Estimates from a network trained on simulations for real and hypothetical materials

Q: What does ML-r2SCAN give for the interface between CoGa and O-terminated diamond(110)?
A: The interface energy is 0.3 J/m².

Q: What does ML-r2SCAN give for Ca₅Zn₄In (No. 123)?
A: The plasma frequency is 5.6 eV.

Q: What does ML-HSE06 give for MgMnVGaO₆ (No. 26)?
A: The predicted band gap is 2.4 eV.

Q: What does ML-G0W0 with spin-orbit coupling give for GdY₂In₃O₉ (No. 2)?
A: The predicted band gap is 4.2 eV.

Q: What does ML-r2SCAN give for amorphous Ti₆₅Zr₂₂Si₁₃ (remark: a learned potential made the glass)?
A: The formation energy is -0.1 eV/atom.

Q: What does ML-r2SCAN give for a-HfO₂ with a RuRh metal gate, interfacial oxygen 2 nm⁻² (remark: a learned potential made the glass; this method failed a lab check)?
A: The effective work function is 4.8 eV.

Task: estimate the ML-r²SCAN+rVV10 result for CoAl(110)/Ta₂C(011̄1) (remark: this method failed a lab check).
Answer: work of separation 3.8 J/m²

Task: estimate the ML-r2SCAN result for Ag₃Sn (No. 225).
Answer: plasma frequency 7.1 eV

Q: What does ML-r2SCAN give for the (21-30) surface of Sr5Ir3O12 (P-62m)?
A: The work function is 3.4 eV.

Task: estimate the ML-r²SCAN+rVV10 result for IrGe₄(101̄1)/Ge(110) (remark: this method failed a lab check).
Answer: work of separation 1.8 J/m²

Q: What does ML-r²SCAN+rVV10 with HSE06 band edges give for an YP(100) contact to AgCd₂GaS₄(100) (remark: this method failed a lab check)?
A: The electron barrier is 0.8 eV.

Q: What does ML-r2SCAN give for MnRh6Al5 (Cmmm)?
A: The plasma frequency is 3.7 eV.